Values estimated by a neural network (not simulated directly):

La2Rh4AuTe3 [P-4m2] was studied in ML-DFT (r2SCAN), where its average sound velocity equals 1.9 km/s.
Within ML-r2SCAN+U, BiFeDy2O6 [R3] is found to have an average sound velocity of 2.9 km/s.
Within ML-DFT (r2SCAN), tetragonal LiTiPtIn [I4mm] is found to have an average sound velocity of 2.7 km/s.
monoclinic RbNaHfSe3 [Cc] was studied in ML-r2SCAN+rVV10, where its average sound velocity equals 1.9 km/s.
trigonal CsNaPbF6 [P312] was studied in ML-DFT (r2SCAN), where its average sound velocity equals 1.6 km/s.
monoclinic TiYIr [C2/m] was studied in ML-DFT (r2SCAN), where its average sound velocity equals 2.4 km/s.
Within ML-DFT (r2SCAN), monoclinic BaMgSiTe4 [P21/m] is found to have an average sound velocity of 1.8 km/s.
monoclinic Rb2BaSrCl6 [P21/c] was studied in ML-r2SCAN+rVV10, where its average sound velocity equals 1.9 km/s.
Within ML-r2SCAN+U, Hf2MnSi2AuC12 [P42nm] is found to have an average sound velocity of 3.8 km/s.
Within ML-DFT (r2SCAN), rhombohedral Cs7Ta(SeO4)6 [R-3] is found to have an average sound velocity of 1.7 km/s.
orthorhombic Ni3Ru2Hf3 [Pmm2] was studied in ML-DFT (r2SCAN), where its average sound velocity equals 2.5 km/s.
Within ML-DFT (r2SCAN), trigonal Hf2PdCu3Al2 [P3m1] is found to have an average sound velocity of 3.2 km/s.
Within ML-DFT (r2SCAN), tetragonal Zr4TiPd3Au2 [P4/mbm] is found to have an average sound velocity of 2.4 km/s.
Within ML-DFT (r2SCAN), ScSi2Zr3 [P-62m] is found to have an average sound velocity of 4.2 km/s.
Within ML-DFT (r2SCAN), tetragonal PtGa4Al [I4/mcm] is found to have an average sound velocity of 2.9 km/s.
Within ML-DFT (r2SCAN), monoclinic LaMg3Sc5BeO13 [P21/c] is found to have an average sound velocity of 5.0 km/s.
Within ML-DFT (r2SCAN), tetragonal SrZn4Sn3 [P4/mmm] is found to have an average sound velocity of 1.8 km/s.
Within ML-DFT (r2SCAN), monoclinic MoTeO6 [C2/c] is found to have an average sound velocity of 4.4 km/s.
Within ML-DFT (r2SCAN), triclinic Y(SeO3)F [P-1] is found to have an average sound velocity of 2.8 km/s.
Within ML-DFT (r2SCAN), Li2PSe [R-3m] is found to have an average sound velocity of 3.4 km/s.
tetragonal TiZr4Zn [P4/mmm] was studied in ML-DFT (r2SCAN), where its average sound velocity equals 2.6 km/s.
Within ML-DFT (r2SCAN), YPrO3 [Pnma] is found to have an average sound velocity of 3.7 km/s.
trigonal Ba6CdNi2W3O18 [P-3m1] was studied in ML-DFT (r2SCAN), where its average sound velocity equals 3.3 km/s.
Within ML-r2SCAN+rVV10, triclinic B14H22Cu3O16Se2 [P-1] is found to have an average sound velocity of 2.4 km/s.